# Predictions of a model fitted to DFT

| formula | symmetry | system | functional | remark | result |
|---|---|---|---|---|---|
| interface between YC₂ and β-Ga₂O₃(001) | - | - | ML-r²SCAN with HSE06 band edges | this method failed a lab check | ΦBn 0.0 eV |
| Mg2OS | Pmmn | - | ML-r2SCAN | without LO-TO splitting | highest-frequency Γ mode without LO–TO splitting 576 cm^-1 |
| monoclinic RbNaLi₈O₅ | C2/m | - | ML-HSEsol | - | estimated band-gap energy 5.5 eV |
| RuRh5In6 | P21/m | (001) surface | ML-BEEF-vdW, on RPBE's structures | - | CO adsorption energy (BEEF-vdW) -1.7 eV |
| non-crystalline Si₀.₆₃Al₀.₂₅La₀.₀₈Ti₀.₀₄O₁.₀₁₅N₀.₅₄₇ | - | - | ML-HSE06 | a learned potential made the glass | estimated electronic gap counting tail states 3.7 eV |
| triclinic In₄Pd₂₉Rh₇ | P-1 | - | ML-r2SCAN | without LO-TO splitting | highest-frequency Γ mode without LO–TO splitting 220 cm^-1 |
| non-crystalline Ge₀.₉₈Ti₀.₀₂O₁.₂₆₃N₀.₄₉₁ | - | - | ML-r2SCAN | a learned potential made the glass | energy of formation -1.6 eV per atom |
| monoclinic K₃NaCe₂S₆ | C2/m | (001) face | ML-r²SCAN+rVV10 | - | surface energy 0.5 J m⁻² |